Sr2Ge7O16 (P-4b2) was studied in ML-DFT (r2SCAN), where its total (electronic + ionic) dielectric constant equals 10.